Machine-learning estimates, not calculations

* m-HfO2, complex of interstitial Fe and a Li_i interstitial: ML-estimated HSE06 binding energy of the +1 complex 0.21 eV